Estimated by a model fitted to DFT

When CuBr (110) with a TiB (101) overlayer is calculated with ML-r²SCAN+rVV10 (remark: this method failed a lab check: work of separation), the work of separation is 2.5 J/m².

We ran ML-r²SCAN+rVV10 on NbP (101) with a LaMg$_3$ (111) overlayer and found that its work of separation is 3 J/m².

We ran ML-r²SCAN+rVV10 on NbRh$_3$ (110) with a Nb$_3$Sn (110) overlayer and found that its work of separation is 6.1 J/m².

When LaP (100) with a Mg (0001) overlayer is calculated with ML-r²SCAN+rVV10 (remark: this method failed a lab check: work of separation), the work of separation is 0.9 J/m².